- KMnO4 (Pnma): ML-r²SCAN+U and HSE06 static permittivity 5.92